Formula	Space group	Functional	Predicted absorption onset relative to the band gap [eV]
Si2SO6	P21212	ML-r²SCAN+rVV10 shifted to the HSE06 gap	0.18